Neural-network predictions for materials that may not exist (not calculations).

Compound & Symmetry & Theory & low-frequency dielectric constant \\
\hline
Pb4MgS5 & R-3m & ML-r2SCAN+rVV10 & 90 \\
monoclinic Ba₂Sb₃ & P2₁/c, monoclinic & ML-DFT-r2SCAN & 22 \\
hexagonal Bi₂(SO₃)₃ & P6₃/m, hexagonal & ML-DFT-r2SCAN & 18 \\
orthorhombic Mg₃Nb₂O₈ & Cmce, orthorhombic & ML-r2SCAN+rVV10 & 8 \\